Estimates for ideal, clean interfaces

Task: estimate the estimated r2SCAN+rVV10 result for hexagonal ScB₂ (101̄1) deposited on cubic CeO₂ (110) (remark: this method failed a lab check: work of separation).
Answer: interfacial work of separation 1.99 J/m^2

Task: estimate the estimated r2SCAN+rVV10 result for P63/mmc WS2(0001) on P-3m1 La2O2S(0001).
Answer: interfacial work of separation 0.36 J/m^2

Q: What does estimated r2SCAN+rVV10 give for I4/mmm Y2BiO2(101) on Fd-3m ScNi2(110)?
A: The interfacial work of separation is 2.35 J/m^2.

Q: What does estimated r2SCAN+rVV10 give for hexagonal CuI (112̄0) deposited on tetragonal CuGaSe₂ (101)?
A: The interfacial work of separation is 0.36 J/m^2.

Q: What does estimated r2SCAN+rVV10 give for hexagonal AuSn (0001) deposited on hexagonal Mg (101̄1)?
A: The interfacial work of separation is 2.36 J/m^2.

Q: What does estimated r2SCAN+rVV10 give for the TiO₂ (100) (rutile structure)–Re (0001) interface (remark: this method failed a lab check: a work of adhesion's change between two substrates)?
A: The interfacial work of separation is 1.37 J/m^2.

Q: What does estimated r2SCAN+rVV10 give for F-43m YPtSb(110) on P63/mmc WSe2(0001)?
A: The interfacial work of separation is 0.55 J/m^2.

Q: What does estimated r2SCAN+rVV10 give for cubic Nb₃Ge (100) deposited on rhombohedral MgCN₂ (112̄0) (remark: this method failed a lab check: work of separation)?
A: The interfacial work of separation is 1.51 J/m^2.

Q: What does estimated r2SCAN+rVV10 give for Fm-3m Pd(110) on R-3 YI3(0001) (remark: this method failed a lab check: work of separation)?
A: The interfacial work of separation is 0.89 J/m^2.

Q: What does estimated r2SCAN+rVV10 give for tetragonal NbGa₃ (001) deposited on cubic VRh₃ (111)?
A: The interfacial work of separation is 4.18 J/m^2.

Task: estimate the estimated r2SCAN+rVV10 result for cubic NbRh₃ (110) deposited on tetragonal Bi₂OS₂ (001) (remark: this method failed a lab check: work of separation).
Answer: interfacial work of separation 2.37 J/m^2

Q: What does estimated r2SCAN+rVV10 give for cubic ScRh₃ (110) deposited on cubic ZrO₂ (111) (remark: this method failed a lab check: work of separation)?
A: The interfacial work of separation is 1.68 J/m^2.